| compound | space group | method | modulus of rigidity [GPa] |
|---|---|---|---|
| ZnBaF₄ | Cmc2₁, orthorhombic | ML-r²SCAN | 26 |
| YSc10Ga3Ni7Ru | P21/m | ML-r²SCAN | 43 |
| GaIrB | Pnma | ML-GGA-PBEsol | 64 |
| Al₂Zn₃Sr | Cmmm, orthorhombic | ML-DFT-LDA | 44 |
| Rh₅Co₁₅Ga₂₃ | Pmmm, orthorhombic | ML-r²SCAN | 83 |
| Lu3Sr | P63/mmc | ML-r²SCAN | 21 |
| Zr₃Hf₂Sc₂ | C2/m, monoclinic | ML-r²SCAN | 43 |
| BiCa₂O₄ | Pbam, orthorhombic | ML-r2SCAN+rVV10 | 55 |